Estimated by a model fitted to DFT

Calculations on a zirconium dodecaboride (100) (Fm-3m)/Cu3Au (100) (Pm-3m) stack with estimated r2SCAN+rVV10 yield a separation work of 3.78 J/m². With estimated r2SCAN+rVV10, we obtain for calcium (111)/rock salt-structured tantalum nitride (110) (remark: this method has passed no lab check, and failed one on pairs that react) an ideal work of separation (W_sep) of 3.06 J/m². Calculations on a rubidium bromide (100) (Fm-3m)/molybdenum trioxide (100) (Pnma) stack with estimated r2SCAN+rVV10 yield a separation work of 0.18 J/m². Calculations on Pm-3m ScAl3(111) on R-3m Cs2O(0001) with estimated r2SCAN+rVV10 (remark: this method failed a lab check: work of separation) yield a separation work of 0.51 J/m².